Calculated results with some random noise added

* monoclinic HfO2 in P21/c, #14, (Va_O + Sn_Hf) complex: approximate HSE06 (−2/−1) charge transition level above the VBM 5.21 eV